Machine-learned estimates follow: all values approximate what the named method would give, and none is a calculation or measurement. Some random noise has been added.

According to surrogate r2SCAN, the best-site segregation energy (interface minus semiconductor interior) for the B-on-Si substitution at an interface site in the YPt2 (relaxed from COD 2310882)/Si(110) stack (remark: an idealized interface) equals about -1.3 eV.
For an extra Hf atom between lattice sites at the junction of Ni2Ga3 (relaxed from COD 7221118) and Si(001) (remark: an idealized interface), the dopant segregation energy (best interface site relative to the semiconductor interior, negative if the interface is preferred) at the surrogate r2SCAN level of theory is -3.0 eV.
The entry for an interstitial Cr atom at the plane of contact between CoSi and Si(111) (remark: an idealized interface) records the surrogate r2SCAN segregation energy (best interface site versus semiconductor bulk, negative values favour pile-up) as -2.1 eV.
When one B atom in place of a host Si atom at the junction of Hf4CuSi4 and Si(110) (remark: an idealized interface) is treated with surrogate r2SCAN, the segregation energy (negative when the best interface site is more stable than a site inside the semiconductor) is -0.8 eV.
The segregation energy (negative when the best interface site is more stable than a site inside the semiconductor) obtained with surrogate r2SCAN for interstitial Ru at the buried interface of Au2Ga (relaxed from COD 1510410)-covered Si(110) (remark: an idealized interface) is -1.0 eV.
Q: What is the surrogate r2SCAN segregation energy (best interface site versus semiconductor bulk, negative values favour pile-up) for the Pd interstitial at an interface site in the SrGe/Si(110) stack (remark: an idealized interface)? A: about -1.4 eV.
For the best-site segregation energy of an interstitial Pd atom at the plane of contact between Ti (hcp) and SiGe(001) (remark: an idealized interface), surrogate r2SCAN yields -2.0 eV.
When the NiGe (MnP type)/Ge(001) heterointerface hosting the Cu interstitial (remark: an idealized interface) is treated with surrogate r2SCAN, the interface segregation energy is about -1.4 eV.
Checked the surrogate r2SCAN best-site segregation energy (interface minus semiconductor interior) for one F atom in an interstitial position at the plane of contact between HfH2 and Si(001) (remark: an idealized interface) and got about -1.24 eV.
Applied to Be on Si(110) with N at an interstitial site at the interface (remark: an idealized interface), surrogate r2SCAN gives the best-site segregation energy as about -2.9 eV.
For reference, the surrogate r2SCAN solute segregation energy (energy with the dopant at its preferred interface site less that with it in the semiconductor) for a substitutional Te atom at an interface site in the Pb/Si(110) stack (remark: an idealized interface) is -2.3 eV.
